Estimates for ideal, clean interfaces

Calculations on Im-3m Ta(111) on Fm-3m Rb2PtCl6(111) with ML-estimated r2SCAN+rVV10 (remark: this method failed a lab check: work of separation) yield a work of separation of 1.77 J/m². With ML-estimated r2SCAN+rVV10, we obtain for cubic HfPdSn (100) grown on cubic KCl (100) a work of separation of 0.71 J/m². With ML-estimated r2SCAN+rVV10, we obtain for hexagonal Dy (0001) grown on cubic ZrMo$_{2}$ (111) a work of separation of 3.76 J/m². With ML-estimated r2SCAN+rVV10, we obtain for vacancy-ordered double perovskite Cs$_{2}$ZrCl$_{6}$ (110) grown on tetragonal LaOF (100) a work of separation of 0.29 J/m². Calculations on cubic BaNbO$_{3}$ (100) grown on tetragonal PaAs$_{2}$ (001) with ML-estimated r2SCAN+rVV10 yield a work of separation of 1.81 J/m². With ML-estimated r2SCAN+rVV10, we obtain for Fm-3m Ac(100) on C2/m Nb2Se(100) a work of separation of 1.81 J/m². With ML-estimated r2SCAN+rVV10, we obtain for bcc W (100) grown on cubic FeNi$_{3}$ (100) a work of separation of 5.28 J/m². With ML-estimated r2SCAN+rVV10, we obtain for cubic Pd$_{16}$S$_{7}$ (110) grown on orthorhombic RbO (011) (remark: this method failed a lab check: work of separation) a work of separation of 0.82 J/m². Calculations on fcc Au (111) grown on tetragonal Ti$_{2}$N (210) with ML-estimated r2SCAN+rVV10 yield a work of separation of 3.36 J/m². With ML-estimated r2SCAN+rVV10, we obtain for orthorhombic HfSi$_{2}$ (021) grown on α-Mg$_{3}$Sb$_{2}$ (10-11) (remark: this method failed a lab check: work of separation) a work of separation of 0.8 J/m². With ML-estimated r2SCAN+rVV10, we obtain for tetragonal BaHI (001) grown on tetragonal Rb$_{2}$HgO$_{2}$ (001) a work of separation of 0.15 J/m². With ML-estimated r2SCAN+rVV10, we obtain for hexagonal Be (10-10) grown on orthorhombic Hf$_{3}$AlN (010) a work of separation of 3.86 J/m². With ML-estimated r2SCAN+rVV10, we obtain for cubic ZrRu (110) grown on hexagonal MgB$_{2}$ (10-11) a work of separation of 3.28 J/m². With ML-estimated r2SCAN+rVV10, we obtain for orthorhombic YSi (001) grown on γ′-Cu$_{3}$Al (021) a work of separation of 2.22 J/m². Calculations on orthorhombic Pd$_{3}$B (001) grown on orthorhombic BiVO$_{4}$ (010) with ML-estimated r2SCAN+rVV10 (remark: this method failed a lab check: work of separation) yield a work of separation of 1.07 J/m². Calculations on CrB-type NiB (111) grown on fluorite CaF$_{2}$ (110) with ML-estimated r2SCAN+rVV10 (remark: this method failed a lab check: work of separation) yield a work of separation of 0.49 J/m².